compound	symmetry	theory	interband part of Im ε(ω) at a photon energy of 1 eV
TaCuSi	Pnma	ML-r2SCAN	38.0
LaY5Se6	C2/m, #12	ML-r2SCAN	2.26
La2Zn4AlSi3	P-4m2, #115	ML-r2SCAN	36.2
Hf18Mg2Co3Sn6Rh4	R-3m, #166	ML-r2SCAN	33.6
Sc5MgZn3	P63/mcm, #193	ML-r2SCAN	29.9
Mn3Ni2Zn	P4/mmm, #123	ML-r2SCAN	21.7
HfTi2TaN4	P2/m, #10	ML-r2SCAN	12.6
Sc2TiZn2Pd	P4/mmm, #123	ML-r2SCAN	37.9